Within ML-r²SCAN+U, UTlI4H2 [C2, monoclinic] is found to have an estimated least direct gap of 1.26 eV. NaUO3Cl [P-3m1] was studied in ML-r²SCAN, where its estimated least direct gap equals 2.15 eV. Within ML-HSE, BaLaMnRuO6 [Pc] is found to have an estimated least direct gap of 1.51 eV. CdCaAsCl [R-3m, rhombohedral] was studied in ML-HSE, where its estimated least direct gap equals 1.79 eV. Within ML-HSE, SrCoRuO5 [C2/c] is found to have an estimated least direct gap of 1.96 eV. Within ML-HSE, La2CaH8 [Immm, orthorhombic] is found to have an estimated least direct gap of 2.68 eV. PdCuCl4 [Pbam, orthorhombic] was studied in ML-HSE, where its estimated least direct gap equals 2.42 eV. Within ML-HSE, V2ZnPb2O8 [P21/c, monoclinic] is found to have an estimated least direct gap of 4.26 eV. Y2S2Te [Pnma] was studied in ML-r²SCAN, where its estimated least direct gap equals 0.90 eV. Within ML-r²SCAN, BaCeV2O8 [P-3m1] is found to have an estimated least direct gap of 2.31 eV. Within ML-HSEsol, CaAu2Cs2As2 [C2/m, monoclinic] is found to have an estimated least direct gap of 1.26 eV. C7H6N4Se [R-3] was studied in ML-HSE, where its estimated least direct gap equals 3.48 eV. VCuO3F [P-1, triclinic] was studied in ML-r²SCAN+U, where its estimated least direct gap equals 1.93 eV. TlCdRhH6 [P312, trigonal] was studied in ML-r²SCAN, where its estimated least direct gap equals 2.21 eV. Within ML-r²SCAN+U+rVV10, ZrGeBrClO2 [P-1] is found to have an estimated least direct gap of 2.84 eV. ReK2Br4F2 [C2/m, monoclinic] was studied in ML-HSE, where its estimated least direct gap equals 2.93 eV. CrMnBr3 [C2/c, monoclinic] was studied in ML-HSE, where its estimated least direct gap equals 2.96 eV. Within ML-r²SCAN+rVV10, P4Te6 [P4332, cubic] is found to have an estimated least direct gap of 1.34 eV. TlAcS2 [Fd-3m] was studied in ML-HSE, where its estimated least direct gap equals 2.91 eV. Within ML-r²SCAN, Ag3Fr3NF24 [Pnma, orthorhombic] is found to have an estimated least direct gap of 1.03 eV. Within ML-HSE, PbRb4Cl6 [R-3c, rhombohedral] is found to have an estimated least direct gap of 5.34 eV. Within ML-HSE, IrBiS4 [P1, triclinic] is found to have an estimated least direct gap of 1.58 eV. Sr3As4O12Cl2 [P-3, trigonal] was studied in ML-HSE, where its estimated least direct gap equals 5.36 eV. Ba5As2OSe [P4/mmm, tetragonal] was studied in ML-HSE, where its estimated least direct gap equals 1.20 eV.